Approximate values from a learned model for known or invented materials:

CsSr2IO6 (C2/m) / ML-r2SCAN shifted to the HSE06 gap / birefringence at long wavelengths 0.0188
La2OSeF2 (Pmc21, #26) / ML-r2SCAN+rVV10 shifted to the HSE06 gap / birefringence at long wavelengths 0.070
HgPbTl2Br4 (C2/m, #12) / ML-r2SCAN+rVV10 shifted to the HSE06 gap / birefringence at long wavelengths 0.105
SnMgF6 (P312, #149) / ML-r2SCAN shifted to the HSE06 gap / birefringence at long wavelengths 0.0065